Estimated by a model fitted to DFT

{"formula": "P63/mmc Co(10-10) on P63/mmc Ru2B3(10-11)", "xc": "surrogate r²SCAN+rVV10", "work of interfacial separation [J/m²]": 4.3}
{"formula": "Pm-3m FeCo(110) on I4/mmm K2MgH4(001)", "xc": "surrogate r²SCAN+rVV10", "remark": "this method failed a lab check: work of separation", "work of interfacial separation [J/m²]": 0.4}
{"formula": "Pd2Ge (10-10)/ZrNi3 (10-10) stack", "xc": "surrogate r²SCAN+rVV10", "work of interfacial separation [J/m²]": 3.5}
{"formula": "Sr (0001)/YbPd (111) stack", "xc": "surrogate r²SCAN+rVV10", "work of interfacial separation [J/m²]": 2}
{"formula": "HfIr3 (100)/PrCd (110) stack", "xc": "surrogate r²SCAN+rVV10", "work of interfacial separation [J/m²]": 4.1}
{"formula": "SrPd2 (111)/Ac (100) stack", "xc": "surrogate r²SCAN+rVV10", "work of interfacial separation [J/m²]": 1.9}
{"formula": "Rh (100)/MgCl2 (0001) stack", "xc": "surrogate r²SCAN+rVV10", "remark": "this method failed a lab check: work of separation", "work of interfacial separation [J/m²]": 0.3}
{"formula": "PrB6 (111)/ε-GaSe (0001) stack", "xc": "surrogate r²SCAN+rVV10", "remark": "this method failed a lab check: work of separation", "work of interfacial separation [J/m²]": 0.3}
{"formula": "Ni3Sn4 (100)/Nb3Sn (100) stack", "xc": "surrogate r²SCAN+rVV10", "work of interfacial separation [J/m²]": 3.5}
{"formula": "P42/mnm MgTa2O6(101) on R-3c AlF3(10-14)", "xc": "surrogate r²SCAN+rVV10", "work of interfacial separation [J/m²]": 1.3}
{"formula": "NbSi2 (10-10)/NbIr3 (110) stack", "xc": "surrogate r²SCAN+rVV10", "work of interfacial separation [J/m²]": 5.6}
{"formula": "ZrMo2 (111)/NbRh3 (111) stack", "xc": "surrogate r²SCAN+rVV10", "work of interfacial separation [J/m²]": 5.5}